Properties predicted by machine learning for materials that may not exist (not simulated directly)

AgIn2PSe2 (I-4m2), N on Se's site; ML-DD-RSH-CAM (remark: further charges may be stable); acceptor ionization energy (1−/0) 0.62 eV
Sr2CuO2Br (#166), H_i center; ML-r2SCAN with HSE06 band edges (remark: further charges may be stable); acceptor ionization energy (1−/0) 2.76 eV
CsNb4Br11 (Pmma), Te on Br's site; ML-r2SCAN+rVV10 with HSE06 band edges (remark: further charges may be stable); acceptor ionization energy (1−/0) 0.89 eV
LaCrO4F (C2/m), Cr vacancy; ML-DD-RSH-CAM (remark: further charges may be stable); acceptor ionization energy (1−/0) 4.38 eV
gallium mononitride (GaN) (#216), Mg_Ga center; ML-DD-RSH-CAM (remark: further charges may be stable); acceptor ionization energy (1−/0) 0.59 eV
ordered Cd0.25Zn0.75Se (#115), Ga_Cd center; ML-hybrid DFT (HSE06) (remark: further charges may be stable); acceptor ionization energy (1−/0) 2.31 eV
GeSe2 (P21/c), Sb on Ge's site; ML-hybrid DFT (HSE06) (remark: further charges may be stable); acceptor ionization energy (1−/0) 1.56 eV
Pt2GaAsSe2S2 (#5), V_Pt center; ML-r2SCAN with HSE06 band edges (remark: further charges may be stable); acceptor ionization energy (1−/0) 0.73 eV
TaCN3 (R-3c), C on Ta's site; ML-DD-RSH-CAM (remark: further charges may be stable); acceptor ionization energy (1−/0) 0.93 eV
ZnIn2Se2S2 (P1), Li on Zn's site; ML-r2SCAN+rVV10 with HSE06 band edges (remark: further charges may be stable); acceptor ionization energy (1−/0) 0.35 eV
Al2Zn4GaSiN7 (#2), Al_Si center; ML-hybrid DFT (HSE06) (remark: further charges may be stable); acceptor ionization energy (1−/0) 0.32 eV
germanium(II) telluride (GeTe) (#160), N_Te center; ML-r2SCAN+rVV10 with HSE06 band edges (remark: further charges may be stable); acceptor ionization energy (1−/0) 0.00 eV
Cu2InAlS4 (I-4), Mg on In's site; ML-r2SCAN with HSE06 band edges (remark: further charges may be stable); acceptor ionization energy (1−/0) 0.16 eV
Sr6HfO8 (Fm-3m), interstitial Hf; ML-r2SCAN with HSE06 band edges (remark: further charges may be stable); acceptor ionization energy (1−/0) 5.06 eV
strontium magnesium tetrafluoride (SrMgF4) (#36), Te_F center; ML-hybrid DFT (HSE06) (remark: further charges may be stable); acceptor ionization energy (1−/0) 4.96 eV
CsRbGeS3 (#12), Sc_S center; ML-r2SCAN+rVV10 with HSE06 band edges (remark: further charges may be stable); acceptor ionization energy (1−/0) 2.65 eV
Gd2WO6 (#19), W_Gd center; ML-r2SCAN with HSE06 band edges (remark: further charges may be stable); acceptor ionization energy (1−/0) 4.27 eV
InGeSe3 (#162), V_Ge center; ML-r2SCAN with HSE06 band edges (remark: further charges may be stable); acceptor ionization energy (1−/0) 1.16 eV
lanthanum diarsenide (LaAs2) (#14), C_As center; ML-hybrid DFT (HSE06) (remark: further charges may be stable); acceptor ionization energy (1−/0) 0.18 eV
LiCu2TaS4 (P-42m), Cr on Li's site; ML-r2SCAN+rVV10 with HSE06 band edges (remark: further charges may be stable); acceptor ionization energy (1−/0) 2.83 eV
indium trinitrate (In(NO3)3) (#9), F_O center; ML-r2SCAN with HSE06 band edges (remark: further charges may be stable); acceptor ionization energy (1−/0) 2.78 eV
Bi2ZnO4 (#68), V_Bi center; ML-r2SCAN with HSE06 band edges (remark: further charges may be stable); acceptor ionization energy (1−/0) 0.73 eV
CdGeAsP (#9), S_P center; ML-r2SCAN with HSE06 band edges (remark: further charges may be stable); acceptor ionization energy (1−/0) 1.03 eV
Sm2GdMg6Nb3N12 (P1), N vacancy; ML-hybrid DFT (HSE06) (remark: further charges may be stable; 4f levels left out); acceptor ionization energy (1−/0) 2.67 eV
BiRhSe (#198), N_Se center; ML-hybrid DFT (HSE06) (remark: further charges may be stable); acceptor ionization energy (1−/0) 0.55 eV
BaSr4Au2O8 (I4/mmm), N on O's site; ML-r2SCAN with HSE06 band edges (remark: further charges may be stable); acceptor ionization energy (1−/0) 2.24 eV
Li3AsSe4 (#31), V_Li center; ML-r2SCAN+rVV10 with HSE06 band edges (remark: further charges may be stable); acceptor ionization energy (1−/0) 0.80 eV
ZnGa2SnP4 (I-42m), Ni on Ga's site; ML-r2SCAN with HSE06 band edges (remark: further charges may be stable); acceptor ionization energy (1−/0) 0.55 eV
RbAgSe4 (#19), Sb_Se center; ML-hybrid DFT (HSE06) (remark: further charges may be stable); acceptor ionization energy (1−/0) 1.10 eV
ZnInF5 (C2/c), Y on In's site; ML-r2SCAN with HSE06 band edges (remark: further charges may be stable); acceptor ionization energy (1−/0) 5.91 eV
SrPd4O8 (#166), V_O center; ML-DD-RSH-CAM (remark: further charges may be stable); acceptor ionization energy (1−/0) 1.61 eV
Sr2YBiO6 (Pn-3), Rh on Bi's site; ML-r2SCAN with HSE06 band edges (remark: further charges may be stable); acceptor ionization energy (1−/0) 2.12 eV